Task: estimate the ML-r2SCAN+rVV10 result for a-Sc₂O₃–Al₂O₃–Nb₂O₅ (66 mol% Sc₂O₃, 18 mol% Al₂O₃, 16 mol% Nb₂O₅) (remark: a learned potential made the glass).
Answer: bond length (mean) 2.044 angstrom

Q: What does ML-r2SCAN+rVV10 give for FrK4Cl5 (Immm)?
A: The energy offset of the second conduction band from the first is 0.93 eV.

Task: estimate the ML-r2SCAN meta-GGA result for Co₅GeBi (No. 123).
Answer: perceptual lightness L* 81.1

Task: estimate the ML-r2SCAN meta-GGA result for Sr₂LaNiRh₂ (No. 62).
Answer: cohesive energy 4.13 eV atom⁻¹